At the ML-HSE level, Bi2CuTiO6 in P21/m shows a predicted band gap of 2.86 eV.

According to ML-HSE, MgHgZnF6 in P-31c has a predicted band gap of 4.61 eV.

According to ML-HSE, SrB3O4(OH)3·H2O in P21/c has a predicted band gap of 7.47 eV.

According to ML-HSE, AlOBr in R-3m has a predicted band gap of 4.99 eV.

At the ML-HSE level, Am2O2Te in P-3m1 shows a predicted band gap of 0.05 eV.

At the ML model of an optimally tuned hybrid with spin-orbit coupling level, CH3NH3TlGa2Cl6 in P1 shows a predicted band gap of 6.48 eV.

According to ML-G0W0 with spin-orbit coupling, TlAuSe2 in R-3m has a predicted band gap of 0.94 eV.

At the ML-HSE06 with spin-orbit coupling level, Sr7La8SbP7Se10 in R3m shows a predicted band gap of 1.12 eV.

At the ML-HSE level, Rb3Mg2HgF9 in P-3m1 shows a predicted band gap of 5.47 eV.

According to ML-GW (G0W0 from r²SCAN), LuOF in P4/nmm has a predicted band gap of 7.49 eV.

At the ML-HSE level, Co2NiSi6 in Immm shows a predicted band gap of 0.00 eV.

At the ML-GW (G0W0 from r²SCAN) level, Ra3SrSi5P8 in C2 shows a predicted band gap of 1.76 eV.

At the ML-HSE level, Cs3K3Au2O6 in Cmm2 shows a predicted band gap of 3.18 eV.

According to ML-HSE06+D3, Rb2LiCuSbS in P2/m has a predicted band gap of 0.86 eV.

At the ML-HSE level, MgGe2Fe3Sb(PO4)6 in P1 shows a predicted band gap of 1.94 eV.

According to ML-HSE, GeC2N6H12F6 in C2/m has a predicted band gap of 6.45 eV.

At the ML-HSE level, Mo2P4O15 in P21/c shows a predicted band gap of 2.61 eV.

At the ML-HSE level, ScNbO4 in P21 shows a predicted band gap of 4.70 eV.

At the ML-HSE level, K2CuH3 in Cmce shows a predicted band gap of 3.35 eV.

According to ML-GW (G0W0 from r²SCAN), MgCrS2 in R3m has a predicted band gap of 1.24 eV.

At the ML-HSE level, Co2Zn2Ge in P-43m shows a predicted band gap of 0.00 eV.

At the ML-HSE level, Ba7SrLi8N8 in P213 shows a predicted band gap of 2.01 eV.

According to ML-HSE, Cs2Ge2O5 in C2/c has a predicted band gap of 5.14 eV.

At the ML-evGW0 level, KRaY(BO3)2 in R3m shows a predicted band gap of 6.91 eV.

At the ML-HSE level, CdZn4Te5 in P3m1 shows a predicted band gap of 1.84 eV.

According to ML-HSE, BeSi4B8 in P42/nmc has a predicted band gap of 1.06 eV.

At the ML-HSE level, FeCsCl6 in C2/c shows a predicted band gap of 1.73 eV.

According to ML-HSE, Cu6TiNbTe8 in P-1 has a predicted band gap of 0.00 eV.

At the ML-HSE level, Pb5Zr2Ti3O15 in P-3 shows a predicted band gap of 3.81 eV.

At the ML-HSE level, AlCr2RhO6 in R3 shows a predicted band gap of 3.74 eV.

At the ML-HSE level, TlF5 in P1 shows a predicted band gap of 3.32 eV.

At the ML-HSE level, HgScSe2 in R-3m shows a predicted band gap of 0.15 eV.